Machine-learning estimates, not calculations

formula, space group, system, method, remark, result
3C-GaP, -, Cl on P's site next to O on P's site, ML-HSE06, shallow levels aren't counted, +3/+1 charge-state transition energy above the VBM 0.55 eV
β-Ga2O3, -, complex of substitutional Sb on the Ga site and the Sc_Ga substitutional defect at nearest-neighbour separation, ML-predicted HSE06, -, binding energy for E_F pinned at mid-gap 0.05 eV
rutile GeO2, -, complex of Sc substituting for Ge and a Cu atom at an interstitial site, ML-HSE06, shallow levels aren't counted, transition level above valence band (+2/+1) 0.45 eV
ZnTe, F-43m, "vacancy-mediated oxygen diffusion, zinc-blende, on Te's site, paired with a vacancy of Te, charge +2", ML-estimated r2SCAN, -, migration barrier 1.56 eV